Ca2Th14MnV7 (space group P2/m); ML-r2SCAN meta-GGA; spectral width of the indefinite-permittivity range: 0.000 eV
Y3ZnAl2 (space group No. 123); ML-r2SCAN meta-GGA; spectral width of the indefinite-permittivity range: 0.000 eV
MgIr4Au8 (space group No. 139); ML-r2SCAN meta-GGA; spectral width of the indefinite-permittivity range: 0.000 eV
La4Ag3Sb8 (space group I-42m); ML-r2SCAN+rVV10; spectral width of the indefinite-permittivity range: 0.146 eV
VZr3N2 (space group Pmc21); ML-r2SCAN meta-GGA; spectral width of the indefinite-permittivity range: 0.000 eV
ThNbNiIr6Pd3 (space group No. 123); ML-r2SCAN meta-GGA; spectral width of the indefinite-permittivity range: 0.000 eV
Hf2Mn6V15Si10 (space group Cmmm); ML-r2SCAN meta-GGA; spectral width of the indefinite-permittivity range: 0.000 eV
Ra3Ca3Zn4As4Pt4 (space group No. 5); ML-r2SCAN+rVV10; spectral width of the indefinite-permittivity range: 0.148 eV
LaIn3Sn3 (space group No. 148); ML-r2SCAN meta-GGA; spectral width of the indefinite-permittivity range: 0.000 eV
SrPdCuGa (space group R3m); ML-r2SCAN meta-GGA; spectral width of the indefinite-permittivity range: 0.233 eV
CuCo2 (space group I4/mmm); ML-r2SCAN meta-GGA; spectral width of the indefinite-permittivity range: 0.000 eV
CaSrNi2 (space group P4/mmm); ML-r2SCAN meta-GGA; spectral width of the indefinite-permittivity range: 0.000 eV